# Predictions of a model fitted to DFT for real and hypothetical materials (not first-principles results)

Q: What does ML-r²SCAN give for orthorhombic Fe₇Mg₄As in Pnnm, no. 58?
A: The imaginary part of the dielectric constant due to interband transitions at 5 eV is 6.37.

Task: estimate the ML-r²SCAN result for tetragonal Tm₃Al₅Si in I4/mmm, no. 139.
Answer: imaginary part of the dielectric constant due to interband transitions at 5 eV 7.98

Task: estimate the ML-r²SCAN result for orthorhombic La₃Ni₂Cu₉ in Immm, no. 71.
Answer: imaginary part of the dielectric constant due to interband transitions at 5 eV 6.44

Task: estimate the ML-r²SCAN result for monoclinic Ti₂Mn₂Pt₅ in C2/m, no. 12.
Answer: imaginary part of the dielectric constant due to interband transitions at 5 eV 8.8

Task: estimate the ML-r²SCAN result for hexagonal BaZn₂La₃ in P6/mmm, no. 191.
Answer: imaginary part of the dielectric constant due to interband transitions at 5 eV 4.06

Task: estimate the ML-r²SCAN result for orthorhombic Nd₃CuSi₃ in Imm2, no. 44.
Answer: imaginary part of the dielectric constant due to interband transitions at 5 eV 9.6

Task: estimate the ML-r²SCAN result for SrAg9Bi2 in R-3m.
Answer: imaginary part of the dielectric constant due to interband transitions at 5 eV 4.29

Task: estimate the ML-r²SCAN result for tetragonal ScNi₄P₂ in P4₂/mnm, no. 136.
Answer: imaginary part of the dielectric constant due to interband transitions at 5 eV 7.07

Q: What does ML-r²SCAN give for Hf3Rb4TiN8 in R-3m?
A: The imaginary part of the dielectric constant due to interband transitions at 5 eV is 3.48.

Q: What does ML-r²SCAN give for Mg2Ag2Bi in P4/mbm?
A: The imaginary part of the dielectric constant due to interband transitions at 5 eV is 2.72.

Task: estimate the ML-r2SCAN+rVV10 result for monoclinic La₆Ge₂NS₃ in C2/m, no. 12.
Answer: imaginary part of the dielectric constant due to interband transitions at 5 eV 6.51

Task: estimate the ML-r²SCAN result for MgNiSn8Te in P-4m2.
Answer: imaginary part of the dielectric constant due to interband transitions at 5 eV 5.98

Task: estimate the ML-r²SCAN result for trigonal ordered Ba₀.₂₅Ca₀.₇₅Zn₂ in P3m1, no. 156.
Answer: imaginary part of the dielectric constant due to interband transitions at 5 eV 4.64

Q: What does ML-r²SCAN give for tetragonal Ca₂Pt₄GaSn₃ in P-4m2, no. 115?
A: The imaginary part of the dielectric constant due to interband transitions at 5 eV is 6.44.

Task: estimate the ML-r²SCAN result for hexagonal Ti₄BiC₂Sb in P-6m2, no. 187.
Answer: imaginary part of the dielectric constant due to interband transitions at 5 eV 12.7

Q: What does ML-r²SCAN give for Ag4Ti5 in I4/mmm?
A: The imaginary part of the dielectric constant due to interband transitions at 5 eV is 6.04.

Q: What does ML-r²SCAN give for Pr6Si2Ni18P in Cmmm?
A: The imaginary part of the dielectric constant due to interband transitions at 5 eV is 7.21.

Q: What does ML-r²SCAN give for tetragonal CuIn₃ in I4/mmm, no. 139?
A: The imaginary part of the dielectric constant due to interband transitions at 5 eV is 2.11.

Task: estimate the ML-r²SCAN result for CaDy2Au3 in P4/mmm.
Answer: imaginary part of the dielectric constant due to interband transitions at 5 eV 6.42

Q: What does ML-r²SCAN give for tetragonal BaYZn₂Bi₄ in P4mm, no. 99?
A: The imaginary part of the dielectric constant due to interband transitions at 5 eV is 6.33.

Q: What does ML-r²SCAN give for InZn in P-6m2?
A: The imaginary part of the dielectric constant due to interband transitions at 5 eV is 1.21.

Task: estimate the ML-r²SCAN result for tetragonal V₈In₂Fe₂CN₃ in P4/mbm, no. 127.
Answer: imaginary part of the dielectric constant due to interband transitions at 5 eV 10.0

Q: What does ML-r²SCAN give for hexagonal MgVAlB₆ in P6₃/mmc, no. 194?
A: The imaginary part of the dielectric constant due to interband transitions at 5 eV is 9.1.

Q: What does ML-r²SCAN give for Pt7Ag4 in R-3m?
A: The imaginary part of the dielectric constant due to interband transitions at 5 eV is 4.65.

Task: estimate the ML-r²SCAN result for rhombohedral Sr₂Au₆In₃ in R-3c, no. 167.
Answer: imaginary part of the dielectric constant due to interband transitions at 5 eV 4.73

Q: What does ML-r²SCAN give for monoclinic La₈NiRh₂C in P2/m, no. 10?
A: The imaginary part of the dielectric constant due to interband transitions at 5 eV is 5.95.

Q: What does ML-r2SCAN+rVV10 give for monoclinic Sc₄Cu₃AgSnS₁₆ in C2/m, no. 12?
A: The imaginary part of the dielectric constant due to interband transitions at 5 eV is 7.70.

Q: What does ML-r²SCAN give for Ca6Si2Sn3Ir7Pt in Pmmn?
A: The imaginary part of the dielectric constant due to interband transitions at 5 eV is 6.14.

Task: estimate the ML-r²SCAN result for tetragonal YMgAu₂ in I-42m, no. 121.
Answer: imaginary part of the dielectric constant due to interband transitions at 5 eV 6.14

Task: estimate the ML-r²SCAN result for ScGa9Cr2 in P4/mmm.
Answer: imaginary part of the dielectric constant due to interband transitions at 5 eV 9.2

Task: estimate the ML-r²SCAN result for Ca4Zn3Si2Rh3 in R3m.
Answer: imaginary part of the dielectric constant due to interband transitions at 5 eV 4.73

Task: estimate the ML-r²SCAN result for monoclinic Zr₂Y₃Ni₄ in C2/m, no. 12.
Answer: imaginary part of the dielectric constant due to interband transitions at 5 eV 6.92